Surrogate-model predictions

We ran ML-r²SCAN+rVV10 on Bi(01-12) (R-3m) deposited on Ti3AlC(100) (Pm-3m) and found that its work of separation is 1.84 J/m².
We ran ML-r²SCAN+rVV10 on P63/mmc BaNiO3(10-10) on Pnna BiTaO4(010) and found that its work of separation is 1.27 J/m².
When TiGa3(001) (I4/mmm) deposited on W(100) (Pm-3n) is calculated with ML-r²SCAN+rVV10, the work of separation is 4.64 J/m².
We ran ML-r²SCAN+rVV10 on TbHg(110) (Pm-3m) deposited on K2Pt(111) (Fm-3m) (remark: this method failed a lab check: work of separation) and found that its work of separation is 1.09 J/m².